Neural-network predictions (not simulated directly)

Ba24 Na8 O7 Te1 [#2] by ML-DFT (r2SCAN) => elastic tensor component C12 8 GPa
Cu3 O4 Sr1 [#65] by ML-DFT (r2SCAN) => elastic tensor component C12 117 GPa
Fe3 Ru2 [#2] by ML-DFT (r2SCAN) => elastic tensor component C12 153 GPa
Pt1 Sc2 Se1 [#63] by ML-DFT (r2SCAN) => elastic tensor component C12 59 GPa
La3 N7 V2 Zr2 [#148] by ML-DFT (r2SCAN) => elastic tensor component C12 102 GPa
Ca3 Os4 Si4 [#139] by ML-DFT (r2SCAN) => elastic tensor component C12 83 GPa
C2 Ge2 Mn2 Ti3 [#156] by ML-DFT (r2SCAN) => elastic tensor component C12 79 GPa
Ba1 Sn2 Zn3 [#25] by ML-DFT (r2SCAN) => elastic tensor component C12 34 GPa
PdF4 [Pnma] by ML-r²SCAN+rVV10 => elastic tensor component C12 22 GPa
Ag2 Al1 Se4 Tl1 [#121] by ML-r²SCAN+rVV10 => elastic tensor component C12 49 GPa
In8 Mo2 Ni5 Rh5 [#162] by ML-DFT (r2SCAN) => elastic tensor component C12 125 GPa
C8H12Cl2CuI6 [#14] by ML-r²SCAN+rVV10 => elastic tensor component C12 7 GPa